Surrogate-model predictions

tetragonal Zr5Te4(100) on a B3 BeTe(110) substrate; ML-r2SCAN+rVV10 (remark: this method failed a lab check: work of separation); work of separation 0.7 J/m²
monoclinic TaSb2(10-1) on an orthorhombic PbCl2(001) substrate; ML-r2SCAN+rVV10 (remark: this method failed a lab check: work of separation); work of separation 0.3 J/m²
tetragonal NbTe4(100) on a tetragonal CuAlSe2(110) substrate; ML-r2SCAN+rVV10 (remark: this method failed a lab check: work of separation); work of separation 0.3 J/m²
orthorhombic ScGe(001) on a B1 MgO(100) substrate; ML-r2SCAN+rVV10 (remark: this method failed a lab check: work of separation); work of separation 0.6 J/m²
Pnma LaAsTe(001) on F-43m GaAs(110); ML-r2SCAN+rVV10; work of separation 0.5 J/m²
tetragonal PdHg(101) on a hexagonal close-packed Lu(0001) substrate; ML-r2SCAN+rVV10; work of separation 3.2 J/m²
orthorhombic CuSe2(001) on a trigonal BaMg2As2(0001) substrate; ML-r2SCAN+rVV10 (remark: this method failed a lab check: work of separation); work of separation 0.9 J/m²
orthorhombic CaTi2O4(021) on a tetragonal TiH2(101) substrate; ML-r2SCAN+rVV10; work of separation 2.5 J/m²
Ti(0001)/NaCl(110) stack; ML-r2SCAN+rVV10 (remark: this method failed a lab check: a work of adhesion's change between two substrates); work of separation 0.9 J/m²
tetragonal TaAs(103) on a body-centered cubic Nb(110) substrate; ML-r2SCAN+rVV10; work of separation 3.7 J/m²
CuAu-type NbIr(100) on a tetragonal Pr2O2Te(101) substrate; ML-r2SCAN+rVV10 (remark: this method failed a lab check: work of separation); work of separation 2 J/m²
Pm-3n Mo3Ga(110) on Im-3 IrAs3(110); ML-r2SCAN+rVV10 (remark: this method failed a lab check: work of separation); work of separation 3.8 J/m²
tetragonal ZrAl3(001) on a hexagonal Ta2AlC(0001) substrate; ML-r2SCAN+rVV10; work of separation 4.3 J/m²
monoclinic LaTaO4(001) on a hexagonal WS2(0001) substrate; ML-r2SCAN+rVV10; work of separation 0.4 J/m²
cubic BP(110) on a rhombohedral GeSb2Te4(0001) substrate; ML-r2SCAN+rVV10; work of separation 0.3 J/m²
Fd-3m MgIn2S4(100) on I4/mmm Ca4Sb2O(001); ML-r2SCAN+rVV10; work of separation 0.7 J/m²